compound, symmetry, system, method, remark, result
hafnium diselenide, P-3m1, "H interstitial defect (H_i), at the allowed chemical potentials that minimize its formation energy", ML-r²SCAN+rVV10 with HSE06 band edges, further charges may be stable, defect formation energy at mid-gap 1.41 eV
fcc aluminum, -, dilute Mn solute, ML-r²SCAN, -, ΔH_sol (elemental solute reference) -0.61 eV
"interface of SrZr0.25Sn0.75O3 with KTaO3, pseudomorphic on LaGa0.25Sc0.75O3(001)", -, -, an ML model of a dielectric-dependent hybrid + SOC, this method failed a lab check, ΔE_v (SrZr0.25Sn0.75O3 relative to KTaO3) -0.46 eV
CuPtCl2, R-3m, -, ML-HSEsol, -, predicted band-gap energy 0.43 eV
ZnNbTi6Tm6H2, Immm, -, ML-r²SCAN, -, incompressibility 75 GPa
a-ZrO2 with a largely disordered Zr3Ni metal gate, -, -, ML-r²SCAN, a learned potential made the glass, work per unit area to separate the interface without relaxation 4.34 J/m2
Pt3Si on CdSe(000-1), -, -, ML-r²SCAN with HSE06 band edges, this method failed a lab check, n-type SBH 0.20 eV
CsRbY2Co2S6, P-3m1, -, ML-r²SCAN, -, m_h* 3.4 mₑ